Estimates for ideal, clean interfaces

When cubic KTaO₃(110) covered by hexagonal Nb₃Se₄(101̄0) is calculated with estimated r2SCAN+rVV10 (remark: this method failed a lab check: work of separation), the work of separation W_sep is 1.39 J m-2. We ran estimated r2SCAN+rVV10 on cubic Li₂Te(111) covered by cubic V₃Sn(111) (remark: this method failed a lab check: work of separation) and found that its work of separation W_sep is 1.03 J m-2. We ran estimated r2SCAN+rVV10 on tetragonal SnF₄(001) covered by sulvanite-type Cu₃VSe₄(100) and found that its work of separation W_sep is 0.43 J m-2. We ran estimated r2SCAN+rVV10 on hexagonal Hf₂S(101̄0) covered by cubic SrMg(110) and found that its work of separation W_sep is 1.57 J m-2. When cubic GaAs(110) covered by monoclinic MoO₂(010) is calculated with estimated r2SCAN+rVV10 (remark: this method failed a lab check: work of separation), the work of separation W_sep is 0.69 J m-2. When hexagonal LiO(101̄2) covered by tetragonal InGaSb₂(100) [zincblende (110)] is calculated with estimated r2SCAN+rVV10, the work of separation W_sep is 0.99 J m-2. When P6/mmm TaB2(10-12) on R-3m CaGa2As2(11-20) is calculated with estimated r2SCAN+rVV10 (remark: this method failed a lab check: work of separation), the work of separation W_sep is 2.34 J m-2. When NaCl-type ThGe(100) covered by CsCl-type SmRh(100) is calculated with estimated r2SCAN+rVV10, the work of separation W_sep is 3.26 J m-2. When P63/mmc V2GaC(0001) on P21/m ZrS3(001) is calculated with estimated r2SCAN+rVV10 (remark: this method failed a lab check: work of separation), the work of separation W_sep is 3.54 J m-2. We ran estimated r2SCAN+rVV10 on the interface between Zn(0001) and NiSi₂(111) (remark: this method has passed no lab check, and failed one on pairs that react) and found that its work of separation W_sep is 1.65 J m-2. We ran estimated r2SCAN+rVV10 on the interface between Ca(001) and MoSi₂(110) (remark: this method has passed no lab check, and failed one on pairs that react) and found that its work of separation W_sep is 1.95 J m-2. When tetragonal MnPd(001) covered by rutile IrO₂(110) is calculated with estimated r2SCAN+rVV10, the work of separation W_sep is 4.04 J m-2. When spinel ZnCr₂O₄(110) covered by cubic TiRu(110) is calculated with estimated r2SCAN+rVV10 (remark: this method failed a lab check: work of separation), the work of separation W_sep is 2.72 J m-2. We ran estimated r2SCAN+rVV10 on orthorhombic Cu₃Sn(001) covered by tetragonal TiGa₃(001) and found that its work of separation W_sep is 2.34 J m-2. When rhombohedral BiI₃(0001) covered by bcc W(100) is calculated with estimated r2SCAN+rVV10 (remark: this method failed a lab check: work of separation), the work of separation W_sep is 1.43 J m-2. We ran estimated r2SCAN+rVV10 on Fd-3m TiW(111) [bcc (111)] on Pa-3 PtP2(100) (remark: this method failed a lab check: work of separation) and found that its work of separation W_sep is 4.02 J m-2. When rock-salt KF(100) covered by rhombohedral Ni₃Se₂(101̄1) is calculated with estimated r2SCAN+rVV10 (remark: this method failed a lab check: work of separation), the work of separation W_sep is 0.25 J m-2. When tetragonal ZrSiSe(001) covered by cubic LaMg(100) is calculated with estimated r2SCAN+rVV10, the work of separation W_sep is 1.6 J m-2. We ran estimated r2SCAN+rVV10 on I4/m Zr5Te4(110) on I-42d AgGaS2(110) (remark: this method failed a lab check: work of separation) and found that its work of separation W_sep is 0.66 J m-2. When orthorhombic HfSi(110) covered by cubic VH₂(111) is calculated with estimated r2SCAN+rVV10, the work of separation W_sep is 1.99 J m-2. When rhombohedral CuInO₂(112̄0) covered by cubic LaSn₃(110) is calculated with estimated r2SCAN+rVV10 (remark: this method failed a lab check: work of separation), the work of separation W_sep is 1.76 J m-2. We ran estimated r2SCAN+rVV10 on Cmcm ScGe2(021) on Cmce Ga(001) and found that its work of separation W_sep is 1.49 J m-2. When fluorite ThO₂(111) covered by cubic GaP(111)A is calculated with estimated r2SCAN+rVV10, the work of separation W_sep is 1.27 J m-2. When cubic FeNi₃(110) covered by hexagonal TaB₂(101̄1) is calculated with estimated r2SCAN+rVV10, the work of separation W_sep is 3.81 J m-2. We ran estimated r2SCAN+rVV10 on cubic MgAg(110) covered by tetragonal TiAl(101) and found that its work of separation W_sep is 2.29 J m-2. We ran estimated r2SCAN+rVV10 on rhombohedral KErS₂(101̄1) covered by cubic HfC(100) (remark: this method failed a lab check: work of separation) and found that its work of separation W_sep is 0.5 J m-2. When orthorhombic Pd₇Se₄(100) covered by cubic ZrB₁₂(100) is calculated with estimated r2SCAN+rVV10, the work of separation W_sep is 3.09 J m-2. We ran estimated r2SCAN+rVV10 on hexagonal Cr₂AlC(0001) covered by body-centered tetragonal In(110) and found that its work of separation W_sep is 3.06 J m-2. We ran estimated r2SCAN+rVV10 on tetragonal TiAlN₂(001) [rock salt (100)] covered by fcc Al(110) and found that its work of separation W_sep is 1.39 J m-2. We ran estimated r2SCAN+rVV10 on antiperovskite Ti₃InN(111) covered by fluorite-type NiSi₂(111) and found that its work of separation W_sep is 3.14 J m-2. We ran estimated r2SCAN+rVV10 on SnSe(010) (Cmcm) covered by orthorhombic Gd₃NbO₇(100) and found that its work of separation W_sep is 0.68 J m-2. We ran estimated r2SCAN+rVV10 on wolframite InNbO₄(110) covered by fcc Ag(111) (remark: this method failed a lab check: work of separation) and found that its work of separation W_sep is 0.96 J m-2.